Approximate values: calculated results with some random noise added.

The approximate HSE result for the (+2/0) level relative to the valence band maximum of a complex of a H interstitial and a substitutional Cl impurity at the S site in 2H-molybdenum disulfide is 0.2 eV.
According to approximate r2SCAN+rVV10 with HSE06 band edges, the CBM of Gd3NbO7 relative to Ta3N5 for the orthorhombic Gd3NbO7(100)/orthorhombic Ta3N5(001) heterojunction (remark: 4f levels left out) equals about -0.16 eV.
Within approximate r²SCAN, the energy change on moving the impurity from the main interface site to the Si site in the bulk of Si0.5Ge0.5 for an interfacial Ga_Ge or Ga_Si defect in the Si0.5Ge0.5/Si(110) heterostructure (1.19×10¹⁴/cm²) (remark: the alloy is an ordered stand-in) comes to about -0.02 eV.
The table lists the approximate r2SCAN+rVV10 with HSE06 band edges Schottky barrier Φp for P6/mmm TaB2(0001) on P63/mmc InSe(0001) (remark: this method failed a lab check: a barrier's change between two metals on one substrate) as about 0.7 eV.
In the case of a complex of a substitutional Sn impurity at the Si site and a substitutional C impurity at the O site in alpha-quartz silica (P3_221, No. 154) (remark: C_O–Sn_Si(+2) may not be converged; the host may rearrange around C_O–Sn_Si(+2)), the metastable (+2/+1) level relative to the valence band maximum from approximate HSE is 3.2 eV.
For a system consisting of a complex of a substitutional P impurity at the Si site and a substitutional As impurity at the Si site in alpha-quartz silica (P3_221, No. 154), the approximate HSE metastable (+2/+1) level's depth below the conduction band minimum is 4.6 eV.
For a system consisting of B27-TiB(001)/cubic SrTiO3(100) (remark: this method failed a lab check: work of separation), the approximate r2SCAN+rVV10 interface separation energy is 3.1 J m⁻².
Q: What is the approximate r2SCAN+rVV10 with HSE06 band edges VBM of BiClTe relative to BiI3 for a vertical BiI3/BiClTe heterostructure of monolayers (remark: this method failed a lab check: barrier for holes)? A: about 0.49 eV.
The approximate r2SCAN with HSE06 band edges Schottky barrier Φp for Be on AlAs(110) (remark: this method failed a lab check: a barrier's change between two contacts on one III–V crystal; this method failed a lab check: a barrier's change between two nitrides or other such compounds on Si or Ge) is 1.23 eV.
According to approximate r²SCAN, the Q (diffusion) for diffusion of the Al_Pt-V_Pt complex in fcc platinum (Fm-3m, No. 225) equals 1.44 eV.
Modelling a complex of a substitutional Ge impurity at the La site and a substitutional Ge impurity at the La site in A-type lanthanum oxide with approximate HSE, one finds that the E_bind (energy released on pairing) for neutral defects is 2.18 eV.
Evaluating the segregation energy E_seg from the GaN interior for Be in place of Al or Ga at the interface of Al0.25Ga0.75N on GaN(0001) (0.95×10¹⁴ per cm²) with approximate r²SCAN gives 0.02 eV.
The table lists the approximate HSE06 + SOC CBM of InAs relative to Al0.125Ga0.875Sb for the AlxGa1−xSb (x = 0.125)–InAs heterointerface on InAs(001) as about -1.1 eV.
The approximate r2SCAN (VASP, relaxed) value of the segregation energy with respect to a bulk site for the amorphous Ti0.50(Si,Ge)0.50 contact to Si0.5Ge0.5 with Si replaced by C at film site 1 (sample 12, neighbouring atoms 1 Ti, 1 Ge and 3 Si) is about 0.1 eV.
The approximate r²SCAN lowest energy found at a separation of 3.61 Å relative to the nearest-neighbor pair (charge state -1) for a complex of a Si-on-C antisite and a substitutional Ga impurity at the Si site in 4H-silicon carbide (remark: Ga_Si–Si_C can rearrange into a lower defect) is -0.09 eV.
